Machine-learning estimates, not calculations

Compound & Functional & Work of separation [J/m2] \\
\hline
Fm-3m LiF(100) on I41/a SrZnF4(001) & ML-predicted r2SCAN+rVV10 & 0.56 \\